compound & symmetry & case & theory & remark & result \\
\hline
orthorhombic Sr3Al2P4 & Pnnm & aluminum self-interstitial & ML-r2SCAN+rVV10 with HSE06 band edges & further charges may be stable & transition level above valence band (+1/0) 1.49 eV \\
orthorhombic C6H4KN3O3S & P212121 & - & ML-HSE06 & - & estimated band gap 4.48 eV \\
zinc-blende AlN & - & vacancy-mediated aluminum self-diffusion, ion charge: 3, path: the easiest & ML-r2SCAN on a learned potential's paths & - & migration barrier 2.34 eV \\
monoclinic Y3Sc7O14 & Cm & (120) facet & ML-r2SCAN & - & surface energy 1.30 J/m² \\
rhombohedral Ba2La2ZnRh2O12 & R-3 & (0001) facet & ML-r2SCAN & - & ionization potential 4.81 eV \\
rhombohedral BaSi(PO4)2 & R-3m & - & ML-HSE06 & - & electronic permittivity 2.72 \\
Ca6TcO8 & Fm-3m & - & ML-r2SCAN & - & energy of formation -2.94 eV per atom \\
monolayer phosphorene on PdBi2 & - & - & ML-r2SCAN+rVV10 & - & unrelaxed work of separation 0.42 J/m² \\
tetragonal Fr5CuPoO2 & P4/mmm & - & ML-r2SCAN and HSE06 & - & electronic permittivity 3.82 \\
ZrZn2 on CdSe(000-1) & - & - & ML-r2SCAN & - & interface energy -0.28 J/m² \\
Sb(0001)/1L-h-BN junction & - & - & ML-r2SCAN+rVV10 & - & unrelaxed work of separation 0.23 J/m² \\
rhombohedral CaNiO2 & R-3m & substitutional aluminum impurity at the nickel site & ML-HSE06 & further charges may be stable & transition level above valence band (+1/0) 3.95 eV \\
c-BN(001) covered by Dy & - & - & ML-r2SCAN & - & interface energy 0.88 J/m² \\
triclinic C4H14F2N2O10S2Np2 & P-1 & (001) facet, from the bulk band edges & ML-r2SCAN+rVV10 & - & ionization potential 4.68 eV \\
CrO4 & C2/c & - & ML-r2SCAN+rVV10 & without LO-TO splitting & top optical phonon 1296 cm⁻¹ \\
Rb2PtC2(11-20) covered by TaB2(0001) & - & - & ML-r2SCAN+rVV10 & this method failed a lab check & work of separation 1.33 J/m² \\